Predictions of a model fitted to DFT for materials that may not exist (not simulated directly)

Calculations on the Ga2AsSb (001)/TaNi3 interface with ML-r2SCAN with HSE06 band edges (remark: this method failed a lab check) yield an n-type Schottky barrier of 0.2 eV. With ML-r²SCAN, we obtain for Al4Ba3Ir4OsTh3 [R3m, no. 160] a B_0 of 55 GPa. Calculations on amorphous Si0.45Al0.43Sr0.12O0.833N0.555 with an ML model of a learned potential yield a ρ of 3.1 g/cm3. Calculations on C4Co2GaIn7 [Pmm2, no. 25] with ML-r²SCAN yield a predicted E_gap of 0.0 eV. With ML-r²SCAN, we obtain for lanthanum orthotantalate(1 1 0) [C2/c, no. 15] a surface energy σ of 1.1 J m⁻². With ML-HSE06 with spin–orbit coupling, we obtain for InP/In0.875Ga0.125As0.3125P0.6875 on Zn0.625Cd0.375Se(001) (remark: this method failed a lab check) a valence band discontinuity ΔE_v (positive if higher in the first layer) of -0.2 eV. With an ML model of the study of adsorption in HSE06+D4 (starting from r2SCAN's structures), we obtain for the (110) surface of Al2FeCu2HgTe6 [I-42d] an energy of adsorption of hydrogen from D4-corrected HSE06 of 0.0 eV. With an ML model of a dielectric-dependent hybrid with spin–orbit coupling, we obtain for the BiScxIn1−xO3 (x = 0.5)/Y0.5Bi0.5Ga0.75Lu0.25O3 heterojunction on a (001) KNbO3 substrate (remark: this method failed a lab check) a valence band discontinuity ΔE_v (positive if higher in the first layer) of -0.1 eV. Calculations on 2L-CuBiAs2S6 (SG 148) with ML-r2SCAN+rVV10 (remark: this method failed a lab check) yield a W_sep of 0.30 J m⁻². Calculations on LuSb3Zr5 [P63/mcm, no. 193] with ML-r²SCAN (remark: without LO-TO splitting) yield a top zone-centre optical mode of 237 1/cm. Calculations on the BiOI monolayer/HfTe2 interface with ML-r2SCAN+rVV10 with HSE06 band edges (remark: this method failed a lab check) yield an n-type Schottky barrier of 0.0 eV. Calculations on (Mg,Sc)O_x-inserted amorphous SiO2/HfO2 (inserted cations: 75% Mg, 25% Sc) with ML-r²SCAN (remark: a learned potential made the glass; this method failed a lab check; the HfO2 is largely crystalline) yield a V_t shift of -0.31 V. With ML-r²SCAN, we obtain for B6Co8Pt13Sb2 [Fm-3m, no. 225] an enthalpy of formation of -0.1 eV atom⁻¹. With ML-r2SCAN with HSE06's shift, we obtain for amorphous 84Ga2O3–16In2O3 (mol%) (remark: a learned potential made the glass; this method failed a lab check) a predicted band gap energy by the Tauc method of 3.0 eV. With ML-r2SCAN, from the Fermi surface, we obtain for Nb3Pt [Pm-3n] an average plasma frequency ω_p of 3.1 eV. With ML-RPBE, we obtain for the (100) surface of Zr2PtAl3 [Cmmm] an energy of chlorine adsorption with the revised Perdew–Burke–Ernzerhof (RPBE) functional of -2.0 eV. With ML-r2SCAN with hybrid band edges, we obtain for a 4H-SiC channel with an a-LaNbO4 dielectric (remark: a learned potential made the glass; this method failed a lab check) a conduction band discontinuity ΔE_c (positive if higher in the insulator) of -0.1 eV. With ML-r²SCAN, we obtain for CaRuRhP2 [I-4m2] a predicted E_gap of 0.0 eV. With ML-r2SCAN+rVV10, we obtain for S6Sb2SnTl2(0001) [P-3, no. 147] an ionisation energy of 5.0 eV. Calculations on C4Er3N2Ni6(10-10) [P-3m1, no. 164] with ML-r²SCAN yield a surface energy σ of 1.8 J m⁻². With ML-r2SCAN+U, we obtain for Rb2Y4O7 [P-31m] a B_0 of 94 GPa. Calculations on Co5Ge3(3 1 0) [C2/c, no. 15] with ML-r²SCAN yield a workfunction of 4.6 eV. Calculations on the α-In2Se3 monolayer (tetrahedral In down)/Co (0001) interface with ML-r2SCAN+rVV10 yield a rigid work of separation of 2.0 J m⁻². With ML-r2SCAN+rVV10, we obtain for a neutral S vacancy (V_S) in Mo3S8W [P-6m2, no. 187] (in the sulfur-rich limit) a formation enthalpy of 3.1 eV. With ML-r2SCAN+rVV10 with HSE06 band edges, we obtain for Fm-3m YB12(111) on Fm-3m LaP(100) (remark: this method failed a lab check) an n-type Schottky barrier of -0.3 eV. Calculations on the orthorhombic MgGeN2 (120)/TiO2 (100) (P42/mnm) interface with ML-r2SCAN+rVV10 with HSE06 band edges yield a valence band discontinuity ΔE_v (positive if higher in the film) of 1.0 eV. Calculations on Se3TeZn4(11-20) [R3m, no. 160] with ML-r2SCAN+rVV10 yield an ionisation energy of 5.6 eV. With ML-r²SCAN, we obtain for BaHf on amorphous HfO2 with 4.5 O/nm² between them (remark: a learned potential made the glass; this method failed a lab check) a Φ_m,eff of 3.2 eV. With ML-r²SCAN, we obtain for the (211) surface of TbPtSb [F-43m] (from the bulk band edges) (remark: 4f levels left out) an ionisation energy of 3.6 eV. With ML-r²SCAN, we obtain for AlHf3N2 [P63/mmc, no. 194] a shear elastic modulus of 133 GPa. Calculations on a Nb dopant on a Mo site (Nb_Mo) in molybdic oxide [P21/c, no. 14] with an ML model of the study of a defect (r2SCAN, against HSE06's band edges) (remark: further charges may be stable) yield a ΔH_f of the defect at E_F = E_VBM + E_g/2 in its most favorable growth limit of 2.0 eV. With ML-r²SCAN, we obtain for BaCa2PtY [P4/mmm, no. 123] a plasma energy ħω_p of 2.5 eV.